Estimates for ideal, clean interfaces

compound & method & remark & result \\
\hline
CaZnF4(001) with a Gd2BiO2(101) overlayer & estimated r2SCAN+rVV10 & this method failed a lab check: work of separation & interface separation energy 1.34 J m-2 \\
MnPt(110) with a Sn(101) overlayer & estimated r2SCAN+rVV10 & - & interface separation energy 2.42 J m-2 \\
Cd(0001)/TiSi-ended Ti5Si3(10−11) & estimated r2SCAN+rVV10 & this method has passed no lab check, and failed one on pairs that react & work of interfacial separation per unit area 2.02 J m-2 \\
Pna21 BeSiN2(010) on F-43m GaN(110) & estimated r2SCAN+rVV10 & - & interface separation energy 2.02 J m-2 \\